| Compound | Symmetry | Functional | Largest longitudinal d [pC/N] |
|---|---|---|---|
| SrSnSeO6 | P312 | ML-r2SCAN meta-GGA | 2 |
| Mg2OSe | R3m | ML-r²SCAN+rVV10 and r²SCAN | 9 |
| Sr4OCl6 | P63mc | ML-r²SCAN+rVV10 and r²SCAN | 5 |
| CdV3O8 | Iba2 | ML-r²SCAN+U and HSE06 | 4 |
| AsTeS2 | P1 | ML-r²SCAN+rVV10 and r²SCAN | 32 |
| InH2PO3 | Pna21 | ML-r2SCAN meta-GGA | 7 |
| CoMnTi2O6 | R3 | ML-r²SCAN+U and HSE06 | 2 |
| Rb4BaSrCr4O16 | Pm | ML-r2SCAN meta-GGA | 5 |
| InTa3(AsO4)6 | R3 | ML-r²SCAN+U and HSE06 | 3 |
| Ag2Al2TeSe3 | C2 | ML-r2SCAN meta-GGA | 6 |
| MgSiAs | C2 | ML-r2SCAN meta-GGA | 2 |
| NiCaMgSi2O7 | P21 | ML-r2SCAN meta-GGA | 3 |